Estimates from a network trained on simulations for materials that may not exist (not simulated directly)

1L MoS₂ in contact with AuAl₂(111)
functional: ML-r2SCAN+rVV10
unrelaxed work of separation W_sep: 0.72 J/m²

1L BiOBr in contact with Pd(100)
functional: ML-r2SCAN+rVV10
unrelaxed work of separation W_sep: 0.80 J/m²

1L ZrSe₂ in contact with V(110)
functional: ML-r2SCAN+rVV10
unrelaxed work of separation W_sep: 2.50 J/m²

1L ZrS₃ in contact with ZrSiSe
functional: ML-r2SCAN+rVV10
unrelaxed work of separation W_sep: 0.30 J/m²

monolayer HfS2 on PdBi2
functional: ML-r2SCAN+rVV10
unrelaxed work of separation W_sep: 0.41 J/m²

monolayer SnSe2 on Cu(100)
functional: ML-r2SCAN+rVV10
unrelaxed work of separation W_sep: 3.07 J/m²

1L Sb₂Te₃ in contact with VN(100)
functional: ML-r2SCAN+rVV10
unrelaxed work of separation W_sep: 0.54 J/m²

1L PtTe₂ in contact with TaS₂
functional: ML-r2SCAN+rVV10
unrelaxed work of separation W_sep: 0.36 J/m²

1L InSe in contact with Fe(110)
functional: ML-r2SCAN+rVV10
unrelaxed work of separation W_sep: 2.31 J/m²

monolayer Sb2Te3 on Ru(11-20)
functional: ML-r2SCAN+rVV10
unrelaxed work of separation W_sep: 4.24 J/m²

1L ZrSe₃ in contact with Cu₃Au(111)
functional: ML-r2SCAN+rVV10
unrelaxed work of separation W_sep: 1.33 J/m²

1L ZrS₃ in contact with TaS₂
functional: ML-r2SCAN+rVV10
unrelaxed work of separation W_sep: 0.28 J/m²

1L h-BN in contact with AuIn₂(111)
functional: ML-r2SCAN+rVV10
unrelaxed work of separation W_sep: 0.28 J/m²

1L α-In₂Se₃ (tetrahedral In down) in contact with RhTe₂
functional: ML-r2SCAN+rVV10
unrelaxed work of separation W_sep: 0.28 J/m²

1L phosphorene in contact with Ta₂Se
functional: ML-r2SCAN+rVV10
unrelaxed work of separation W_sep: 0.35 J/m²

1L BiOCl in contact with Os(101̄0)
functional: ML-r2SCAN+rVV10
unrelaxed work of separation W_sep: 0.63 J/m²

1L MoS₂ in contact with TiS₂
functional: ML-r2SCAN+rVV10
unrelaxed work of separation W_sep: 0.28 J/m²

1L antimonene in contact with Mg(0001)
functional: ML-r2SCAN+rVV10
unrelaxed work of separation W_sep: 0.48 J/m²

1L HfSe₂ in contact with NiAl(110)
functional: ML-r2SCAN+rVV10
unrelaxed work of separation W_sep: 0.50 J/m²

monolayer HfSe2 on PdTe2
functional: ML-r2SCAN+rVV10
unrelaxed work of separation W_sep: 0.26 J/m²

1L SnSe₂ in contact with W(111)
functional: ML-r2SCAN+rVV10
unrelaxed work of separation W_sep: 6.38 J/m²

monolayer GaTe on Bi(0001)
functional: ML-r2SCAN+rVV10
unrelaxed work of separation W_sep: 0.23 J/m²

1L SnO in contact with Cu(100)
functional: ML-r2SCAN+rVV10
unrelaxed work of separation W_sep: 1.24 J/m²

1L PdS₂ in contact with graphite
functional: ML-r2SCAN+rVV10
unrelaxed work of separation W_sep: 0.31 J/m²

1L h-BN in contact with Ir(100)
functional: ML-r2SCAN+rVV10
unrelaxed work of separation W_sep: 0.50 J/m²

monolayer ZrSe3 on Ga(010)
functional: ML-r2SCAN+rVV10
unrelaxed work of separation W_sep: 1.26 J/m²

1L BiOCl in contact with AuIn₂(111)
functional: ML-r2SCAN+rVV10
unrelaxed work of separation W_sep: 0.27 J/m²

1L phosphorene in contact with In(001)
functional: ML-r2SCAN+rVV10
unrelaxed work of separation W_sep: 0.47 J/m²

1L MoSSe (S side down) in contact with WSi₂(110)
functional: ML-r2SCAN+rVV10
unrelaxed work of separation W_sep: 1.08 J/m²

1L PdSe₂ in contact with NiSi₂(111)
functional: ML-r2SCAN+rVV10
unrelaxed work of separation W_sep: 1.84 J/m²

monolayer Bi2Se3 on PtTe
functional: ML-r2SCAN+rVV10
unrelaxed work of separation W_sep: 0.31 J/m²

monolayer Bi2Se3 on ZrTe2
functional: ML-r2SCAN+rVV10
unrelaxed work of separation W_sep: 0.25 J/m²